Crystal	Space group	Method	Formation energy with spin-orbit coupling [eV/atom]
ZrCa2KO6	#146	ML-r2SCAN	-2.70